Learned estimates of DFT results (not first-principles results)

Within ML-r2SCAN+rVV10, orthorhombic Ac₂AgS [Cmcm, #63] is found to have an estimated band gap of 0.00 eV.
Within ML-r2SCAN+U, CoIrO3 [C2/m] is found to have an estimated band gap of 0.00 eV.
Within ML-r2SCAN, Sc2Co4Ni3Ge6 [P42/mmc] is found to have an estimated band gap of 0.00 eV.
Pb(NH3)2Br2 [C2/m] was studied in ML-r2SCAN+rVV10, where its estimated band gap equals 3.42 eV.
cubic MgZrRhAl [F4̄3m, #216] was studied in ML-r2SCAN, where its estimated band gap equals 0.91 eV.
LaTa14SbAs5W4 [Imm2] was studied in ML-r2SCAN+rVV10, where its estimated band gap equals 0.00 eV.
triclinic SiSbF₇ [P1̄, #2] was studied in ML-r2SCAN, where its estimated band gap equals 5.78 eV.
orthorhombic Zr₂Nb₃Se₅F₅ [Pmn2₁, #31] was studied in ML-r2SCAN+U, where its estimated band gap equals 0.69 eV.
Te11Cd6Sb12 [C2/m] was studied in ML-r2SCAN, where its estimated band gap equals 0.10 eV.
Within ML-r2SCAN, tetragonal AlZnCo₉Ni₅Pt₂ [P4/mmm, #123] is found to have an estimated band gap of 0.00 eV.
Within ML-r2SCAN, Ti2Ta8Ir [C2/m] is found to have an estimated band gap of 0.00 eV.
Within ML-r2SCAN+rVV10, triclinic Cu₄SnTe₄ [P1̄, #2] is found to have an estimated band gap of 0.00 eV.